Estimates, from a fitted model

Columns: ML-estimated enthalpy of formation from the elements [eV/atom]; ML-estimated compression modulus [GPa]; ML-estimated Debye temperature [K]; ML-estimated highest phonon frequency [cm⁻¹]; ML-estimated mean atomic volume [Å³]
AgPS2: -0.26, 30.7, 203, 567, 20.5
Fe2H18O21Se3: -1.04, 29.7, 344, 2812, 9.93
Cu3Ge2Cl2O6: -1.30, 44.2, 323, 814, 14.34
BaFeHo2O5: -3.20, 131, 369, 712, 13.82
Ho6AlBr10: -1.83, 27.9, 170, 297, 30.1
Ti2FePd: -0.41, 161, 350, 282, 14.60
LuSc: -0.12, 52, 222, 179, 27.0
Cd6Ce: -0.22, 60, 195, 167, 23.3
FeNi2Rh: -0.12, 198, 401, 260, 12.08
Ge3Yb: -0.45, 75, 292, 228, 19.58
BeGa2H8: 0.03, 9.9, 274, 2411, 12.53
C2Mo3: -0.15, 327, 616, 727, 11.47
B5.82Al0.18S: -0.42, 173, 1145, 1051, 9.01
P4Sr5: -1.25, 48.0, 276, 316, 27.7
LuScO3: -3.91, 178, 492, 668, 12.04
S3Sm: -1.57, 56, 273, 456, 21.4
Ag3Y5: -0.26, 57, 185, 156, 26.5
Co0.3Fe2.7O4: -1.66, 192, 538, 658, 10.31
F15PrSi3: -3.59, 26.8, 308, 857, 14.16
Cl6Rb2S: -1.18, 16.0, 177, 384, 27.2
LiEuF4: -3.86, 73, 357, 484, 12.19
ClSi2: -0.55, 27.2, 327, 526, 22.9
LuO9V3: -2.69, 61, 348, 1009, 14.06
InNi6TiTl3: -0.11, 123, 238, 272, 15.35